Values estimated by a neural network for possibly hypothetical materials.

We ran ML-r²SCAN on tetragonal Sr₄TaMnZnCu₉ [#99] and found that its small-sphere absorption in water over the 700–1350 nm range is 5.86 μm²/μm³. We ran ML-r²SCAN on trigonal AgAl(BBr₄)₂ [#147] and found that its Eg (r2SCAN, no SOC) is 3.82 eV. We ran ML-r2SCAN shifted to the HSE06 gap on monoclinic Pb₂₀Ru₁₁IrO₄₈ [#6] and found that its real part of the complex refractive index at 589 nm is 3.02. We ran ML-r²SCAN on orthorhombic BaMo₄N₆ [#25] and found that its optical reflectivity R at 550 nm is 39.3 %. When Sr2Zn3Ga5 [Ibam] is calculated with ML-r²SCAN, the optical dielectric constant (imaginary part, 633 nm) is 21.1. When a neutral Ag vacancy in ScAg3 [Pm-3m] (Ag-rich) is calculated with ML-r²SCAN, the unrelaxed formation energy E_f is 1.08 eV. We ran ML-r2SCAN+rVV10 on Ca3BBi [Pm-3m] and found that its E_coh (SOC) is 3.46 eV/atom. We ran ML-r2SCAN + spin-orbit coupling on Cs3Tl2Cl9 [R-3c] and found that its valence-band spin-splitting constant is 0.0000 eV Å. When orthorhombic Y₁₆Fe₈Ir₁₀PdRh₂₃ [#38] is calculated with ML-r²SCAN, the cohesive energy of the solid is 5.90 eV/atom. When hexagonal La₃NiInO₇ [#173] (at 300 K) is calculated with ML-r²SCAN, the frequency ω at which the normalized cumulative κL reaches 90% is 120 cm⁻¹. We ran ML-r2SCAN+rVV10 and r2SCAN on monoclinic GaAl₂As₃ [#9] and found that its hole Fröhlich coupling constant is 0.243. We ran ML-r²SCAN on cubic Mn₃In [#221] and found that its mean interband ε″ (800–2500 nm) is 31.7.